Surrogate-model predictions

Task: estimate the ML-predicted HSE06 result for a Co–Cl defect pair (Co_i–Cl_C) in 4H-SiC.
Answer: binding energy (positive if they attract) (between neutral defects) 1.37 eV

Task: estimate the ML-predicted HSE06 result for a vacancy–Lu defect pair (V_Hf–Lu_Hf) in monoclinic HfO2.
Answer: binding energy (positive if they attract) (Lu_Hf(-1) + v_Hf(-2) → Lu_Hf–v_Hf(-3)) -0.02 eV

Q: What does estimated HSE06 give for Zn on Zr's site next to interstitial Cl in monoclinic ZrO2 (P21/c) (remark: shallow levels aren't counted)?
A: The transition level above valence band (-2/-3) is 4.11 eV.